A fitted model's guesses for possibly hypothetical materials (not first-principles results):

[an ML model of a dielectric-dependent hybrid + spin-orbit coupling] interface of Ba0.5Pb0.5SnO3 with LaSc0.25Y0.75O3 on KTaO3(001) (remark: this method failed a lab check): valence band step from the second layer to the first layer = 0.07 eV